TlYSeTe (space group No. 11)
functional: ML-r²SCAN
total magnetic moment per atom: 0.000 μ_B/atom

Ac2Al4Ga4Sb11P9 (space group C2)
functional: ML-HSEsol
total magnetic moment per atom: 0.000 μ_B/atom

RhPtZn2 (space group Cmcm)
functional: ML-r²SCAN
total magnetic moment per atom: 0.000 μ_B/atom

Ba₂Pd₂Cu (space group No. 71)
functional: ML-r²SCAN
total magnetic moment per atom: 0.000 μ_B/atom